Keep in mind that the ML-estimated mean atomic volume of AsF5PrSe5O10S2 is 17.95 Å³ per atom.